Estimates for ideal, clean interfaces

{"compound": "Au(100) [Fm-3m]/ZnTe(111)B [F-43m] junction", "method": "surrogate r2SCAN+rVV10", "remark": "this method failed a lab check: work of separation", "ideal work of separation [J/m^2]": 1.12}
{"compound": "CaWO4(101) [I4_1/a]/SnO2(110) [P4_2/mnm] junction", "method": "surrogate r2SCAN+rVV10", "ideal work of separation [J/m^2]": 0.62}
{"compound": "Ca3AsN(110) [Pnma]/CaF2(111) [Fm-3m] junction", "method": "surrogate r2SCAN+rVV10", "ideal work of separation [J/m^2]": 0.5}
{"compound": "Au(001) on YF3(001) (β-YF3 structure)", "method": "surrogate r2SCAN+rVV10", "remark": "this method failed a lab check: a work of adhesion's change between two substrates", "ideal work of separation [J/m^2]": 0.56}